Machine-learning estimates, not calculations

Within estimated r²SCAN+rVV10, Nb4N5(001)/boron arsenate (100) (remark: this method failed a lab check: work of separation) is found to have an interfacial work of separation of 1.09 J/m². Within estimated r²SCAN+rVV10, sodium chloride (100)/Ba2ZrO4(001) is found to have an interfacial work of separation of 0.4 J/m². Within estimated r²SCAN+rVV10, cubic zirconia(110)/Ba3As14(010) is found to have an interfacial work of separation of 0.5 J/m². ThIr5(0001)/Ti3AlC(111) was studied in estimated r²SCAN+rVV10, where its interfacial work of separation equals 6.58 J/m². YMg(110)/Pd4Se(100) was studied in estimated r²SCAN+rVV10, where its interfacial work of separation equals 4.15 J/m². Within estimated r²SCAN+rVV10, tantalum tetratelluride (100)/aluminum(111) is found to have an interfacial work of separation of 0.62 J/m². Within estimated r²SCAN+rVV10, hafnium dodecaboride (111)/thorium(100) is found to have an interfacial work of separation of 4.46 J/m². tetragonal yttrium disilicide (001)/hafnium(10-11) was studied in estimated r²SCAN+rVV10, where its interfacial work of separation equals 3.77 J/m². Within estimated r²SCAN+rVV10, nickel monosilicide (001)/Co2MnSi(111) is found to have an interfacial work of separation of 4.34 J/m². germanium selenide (100)/InPS4(100) was studied in estimated r²SCAN+rVV10, where its interfacial work of separation equals 0.23 J/m². ditantalum nitride (10-10)/divanadium carbide (110) was studied in estimated r²SCAN+rVV10, where its interfacial work of separation equals 5.07 J/m². Fm-3m ScSb(100) on I4/mmm MoSi2(101) was studied in estimated r²SCAN+rVV10, where its interfacial work of separation equals 1.56 J/m². Within estimated r²SCAN+rVV10, TaN-terminated tantalum nitride (10−11) (tungsten carbide type) covered by CuPd(110) (remark: this method has passed no lab check, and failed one on pairs that react) is found to have an interfacial work of separation of 3.14 J/m². Within estimated r²SCAN+rVV10, molybdenum(110)/OsAs2(010) (remark: this method failed a lab check: work of separation) is found to have an interfacial work of separation of 3.51 J/m². tungsten ditelluride (001)/tantalum monoboride (010) was studied in estimated r²SCAN+rVV10, where its interfacial work of separation equals 2.09 J/m². magnesium bromide (0001)/gallium borate (10-11) was studied in estimated r²SCAN+rVV10, where its interfacial work of separation equals 0.24 J/m². Within estimated r²SCAN+rVV10, P63/mmc Ti2GaN(10-10) on P42/mnm GeO2(100) (remark: this method failed a lab check: work of separation) is found to have an interfacial work of separation of 2.12 J/m². Within estimated r²SCAN+rVV10, rhodium(111)/YIr2(111) is found to have an interfacial work of separation of 4.35 J/m². nickel disilicide (110)/platinum monogermanide (001) was studied in estimated r²SCAN+rVV10, where its interfacial work of separation equals 2.02 J/m². Within estimated r²SCAN+rVV10, Pnma ZrPtGe(100) on Pbam Bi2Al4O9(010) (remark: this method failed a lab check: work of separation) is found to have an interfacial work of separation of 2.61 J/m². niobium-tin(100)/Ag2BaS2(0001) was studied in estimated r²SCAN+rVV10 (remark: this method failed a lab check: work of separation), where its interfacial work of separation equals 2.07 J/m². Pm-3m HfRu(110) on Pm-3m ScAl3(110) was studied in estimated r²SCAN+rVV10, where its interfacial work of separation equals 3.31 J/m². Within estimated r²SCAN+rVV10, lanthanum tantalate (001)/La3TaO7(001) is found to have an interfacial work of separation of 1.83 J/m². LiGa(111)/vanadium dihydride (111) was studied in estimated r²SCAN+rVV10, where its interfacial work of separation equals 1.1 J/m². zinc telluride (110)/potassium iodide (110) was studied in estimated r²SCAN+rVV10, where its interfacial work of separation equals 0.2 J/m². Within estimated r²SCAN+rVV10, I41md TaAs(103) on R-3m PdCoO2(01-12) is found to have an interfacial work of separation of 1.46 J/m². rock salt-type potassium chloride (001) covered by zinc(0001) was studied in estimated r²SCAN+rVV10 (remark: this method failed a lab check: a work of adhesion's change between two substrates), where its interfacial work of separation equals 0.29 J/m². Pm-3m SrHg(111) on Fd-3m LaRh2(111) was studied in estimated r²SCAN+rVV10, where its interfacial work of separation equals 2.2 J/m². Within estimated r²SCAN+rVV10, R-3c Cr2O3(01-12) on P42/mnm MgTa2O6(101) is found to have an interfacial work of separation of 1.48 J/m². cesium zirconium chloride (110)/Lu2WO6(001) was studied in estimated r²SCAN+rVV10, where its interfacial work of separation equals 0.6 J/m². Within estimated r²SCAN+rVV10, aluminum diboride (0001)/Hf5Al3N(0001) is found to have an interfacial work of separation of 4.23 J/m². LaCu2(0001)/lead selenide (111) was studied in estimated r²SCAN+rVV10 (remark: this method failed a lab check: work of separation), where its interfacial work of separation equals 1.73 J/m².